Estimates from a network trained on simulations (not first-principles results)

Calculations on CaCuFSi2 (I-4m2) with ML-DFT-r2SCAN yield a shear modulus of 45 GPa. With ML-r²SCAN+rVV10 with HSE06 band edges, we obtain for Pd7Se4(110) [P21212]/Cu2ZnGeSe4(101) [I-42m] (remark: this method failed a lab check) a barrier height ΦBn of 0.3 eV. With ML-DFT-r2SCAN, we obtain for a Zn6BiIO12(110) slab (Pa-3) (from the bulk band edges) a VBM depth below vacuum of 6.5 eV. With ML-DFT-r2SCAN, we obtain for ScSr3N3 (P4/mmm) a mh* of 1.0 mₑ. Calculations on amorphous Co–Ta–B alloy (65 at.% Co, 18 at.% Ta and 17 at.% B) with ML-DFT-r2SCAN (remark: a learned potential made the glass) yield an energy of formation ΔEf of 0.0 eV per atom. Calculations on ScPtCaO6 (P3m1) with ML-DFT-r2SCAN (remark: without LO-TO splitting) yield a highest optical phonon frequency at Γ of 700 cm^-1. With ML-r²SCAN+rVV10, we obtain for a BaSb2(110) slab (I4122) a VBM depth below vacuum of 3.3 eV. With ML-DFT-r2SCAN, we obtain for a W2NiBa3O9(10-10) slab (P63/mmc) an adsorption energy E_ads of H at the r2SCAN level of -0.5 eV. With ML-r²SCAN+D3, we obtain for a-Ge–Se–S (15 at.% Ge, 28 at.% Se and 57 at.% S) (remark: a learned potential made the glass) an estimated gap without tail states of 2.1 eV. With ML-DFT-HSE06, we obtain for Sr2PN (P4/mmm) an estimated bandgap energy of 0.3 eV. Calculations on amorphous yttrium silicon oxide (Si/(Y+Si) = 0.43) with ML-DFT-r2SCAN (remark: a learned potential made the glass) yield a per-atom formation energy of -3.4 eV per atom. With ML-DFT-r2SCAN, we obtain for Cu at infinite dilution in Fe (I-43m) an enthalpy of dissolution of the solute from its elemental form of 0.5 eV. With ML-r²SCAN+rVV10, we obtain for amorphous silicon boron tantalum oxide (B/(Si+B+Ta) = 0.21, Ta/(Si+B+Ta) = 0.16) (remark: a learned potential made the glass) an energy of formation ΔEf of -2.9 eV per atom. With ML-DD-r²SCANH with spin-orbit coupling, we obtain for Pb2RhRu6OsAg4O25 (C2/m) an estimated bandgap energy of 0.6 eV. Calculations on La2VO2 (I4/mmm) with ML-r²SCAN+rVV10 yield an estimated bandgap energy of 0.0 eV. Calculations on Sn4NiZn3P16O48 (P1) with ML-DFT-r2SCAN yield a mh* of 13 mₑ. With ML-DFT-HSE06, we obtain for Te(Mn) in Mn7HgTe8 (F-43m) (remark: further charges may be stable) a trap level Et − Ev (1+/0) of 0.5 eV. Calculations on the (10-10) surface of TaSb (P-6m2) with ML-DFT-r2SCAN yield an adsorption energy E_ads of F at the r2SCAN level of -2.0 eV. With ML-DFT-r2SCAN, we obtain for a dilute Ag solute in Hf (P63/mmc) an enthalpy of dissolution of the solute from its elemental form of 0.4 eV. Calculations on a neutral La vacancy in LaAl4 (I4/mmm) (La-rich) with ML-DFT-r2SCAN yield an E_f of 3.0 eV. Calculations on Ba vacancy (Vac(Ba)) diffusion in In2BaTe2 (R-3m) (ion charge: 1, path: the easiest) with ML-HSE06 on a learned potential's paths yield a diffusion barrier of 1.2 eV. Calculations on the (0001) surface of Ca3Ta4P8 (R-3m) with ML-DFT-r2SCAN yield a work function φ of 3.7 eV. With ML-r²SCAN with HSE06 band edges, we obtain for the Ti2Cu3/6H-SiC(000-1) contact (remark: this method failed a lab check) a barrier height ΦBn of 0.9 eV. With ML-DFT-r2SCAN, we obtain for Ge at infinite dilution in Ir (Fm-3m) an enthalpy of dissolution of the solute from its elemental form of 0.5 eV.